formula	symmetry	theory	direct absorption onset at α = 1 μm⁻¹ [eV]
trigonal Ba2H3F	#164	ML-r2SCAN shifted to the HSE06 gap	3.60